Estimates, from a fitted model

Columns: ML-estimated highest phonon frequency [cm⁻¹]; ML-estimated Debye θ [K]; ML-estimated compression modulus [GPa]
FeTeS2Cl5O2, 905 164 13
C6Fe, 1407 851 190
gadolinium phosphide (Gd5P3), 256 253 74
rubidium hafnium hydride (Rb2HfH6), 1564 258 23
cadmium lanthanum oxide (CdLa2O4), 552 344 110
P4/mmm Tl2PdBr4, 226 108 14
cesium cadmium bromide (Cs3Cd2Br7), 183 130 16
SrH2SO5, 2707 361 47
Pnma SrTeSe3, 211 188 32
Mg0.994Cr1.33Al0.003O4.671, 985 479 59
Ag2Te2O5, 701 203 41
YbTl3SeO6, 778 180 42
calcium cobalt oxide (Ca0.97Co0.03O), 363 636 120
strontium calcium osmium oxide (Sr2CaOsO6), 768 397 140
Pr-In-Mn compound PrInMn2 (Fm-3m), 220 245 61
Ni-Bi compound NiBi2, 179 158 54
cesium thallium chromium bromide (Cs0.3Tl0.7CrBr3), 253 119 16
tin germanide (Sn0.3Ge0.7), 274 290 65
P63/mmc Ba2B2PH3F18, 1893 242 21
Yb3Ga5O12, 772 507 180
barium mercury sulfide (Ba0.38Hg0.62S), 318 183 41
Zr3Ge3P8S32, 626 243 18
chromium magnesium selenide (Cr1.98Mg0.06Se3), 289 280 64
neodymium zirconium molybdenum oxide (Nd2Zr2Mo7O28), 991 341 62
Se2O5F2, 1044 211 15
V2Ni3Br6O23, 953 306 33
Tl2CoCl4, 283 142 20
P-1 C3H4NaO5S, 2864 324 20
CoZr(GeO3)3, 890 476 130
BaO2(SN)2, 1500 228 28
magnesium chromium oxide (Mg0.98Cr0.02O), 440 926 160
hafnium titanium germanide (Hf2TiGe4) (Cmcm), 292 348 130